According to ML-r2SCAN+rVV10, glassy W–Sn–Zn–Ga–O (19.3 at.% W, 4 at.% Sn, 3.7 at.% Zn, 1.4 at.% Ga and 71.6 at.% O) (remark: a learned potential made the glass) has a modulus of elasticity in tension of 45.2 GPa.
According to ML-r2SCAN+rVV10, glassy Bi–Sc–Ca–O (24.6 at.% Bi, 11.1 at.% Sc, 5.3 at.% Ca and 58.9 at.% O) (remark: a learned potential made the glass) has a modulus of elasticity in tension of 57 GPa.
According to ML-r2SCAN+rVV10, glassy Zn–Ga–Sn–O (22.6 at.% Zn, 15.2 at.% Ga, 5.6 at.% Sn and 56.6 at.% O) (remark: a learned potential made the glass) has a modulus of elasticity in tension of 105 GPa.
According to ML-r2SCAN+rVV10, amorphous Ba76Hf21Zr3 oxide (remark: a learned potential made the glass) has a modulus of elasticity in tension of 47.5 GPa.
At the ML-r2SCAN+rVV10 level, glassy Hf–Si–Al–O (28.2 at.% Hf, 4 at.% Si, 1.3 at.% Al and 66.4 at.% O) (remark: a learned potential made the glass) shows a modulus of elasticity in tension of 140 GPa.
At the ML-r2SCAN+rVV10 level, glassy Si–Na–O (26.7 at.% Si, 13.2 at.% Na and 60.1 at.% O) (remark: a learned potential made the glass) shows a modulus of elasticity in tension of 52.1 GPa.
At the ML-DFT-r2SCAN level, melt-quenched amorphous IrCoZr (atomic ratio Ir:Co:Zr = 54:26:20) (remark: a learned potential made the glass; the modulus is about 15% above a fully relaxed glass's) shows a modulus of elasticity in tension of 152 GPa.
According to ML-r2SCAN+rVV10, amorphous Ge16S15Sr69 (remark: a learned potential made the glass) has a modulus of elasticity in tension of 24.8 GPa.
At the ML-r2SCAN+rVV10 level, amorphous Ge62As13Se25 (remark: a learned potential made the glass) shows a modulus of elasticity in tension of 50.7 GPa.
According to ML-r2SCAN+rVV10, glassy TiAsSbTe (atomic ratio Ti:As:Sb:Te = 23:37:12:28) (remark: a learned potential made the glass) has a modulus of elasticity in tension of 37.6 GPa.
According to ML-r2SCAN+rVV10, amorphous Zr82B18 at 2.559 g/cm³ (remark: a learned potential made the glass) has a modulus of elasticity in tension of 99 GPa.
According to ML-r2SCAN+rVV10, amorphous Te70P27Al3 oxide (remark: a learned potential made the glass) has a modulus of elasticity in tension of 48.5 GPa.
According to ML-r2SCAN+rVV10, amorphous Ge27H35N32C6 at 2.342 g/cm³ (remark: a learned potential made the glass) has a modulus of elasticity in tension of 120 GPa.
At the ML-r2SCAN+rVV10 level, amorphous Zn58Si42 oxynitride with 11% N (remark: a learned potential made the glass) shows a modulus of elasticity in tension of 89 GPa.
According to ML-r2SCAN+rVV10, glassy Si–Al–Zr–O (26.2 at.% Si, 4.4 at.% Al, 3.4 at.% Zr and 65.9 at.% O) (remark: a learned potential made the glass) has a modulus of elasticity in tension of 70 GPa.
According to ML-r2SCAN+rVV10, amorphous N64Si26O10 at 2.869 g/cm³ (remark: a learned potential made the glass) has a modulus of elasticity in tension of 265 GPa.